Estimates for ideal, clean interfaces

With ML-predicted r²SCAN+rVV10, we obtain for Pd20Te7(11-20) [R-3] with a ZrPtGe(001) [Pnma] overlayer a separation work of 2.92 J/m^2.